Predictions of a model fitted to DFT for real and hypothetical materials (not calculations).

WSn2 (Cmc21) by ML-r²SCAN -> ρ(300 K) 62 μΩ·cm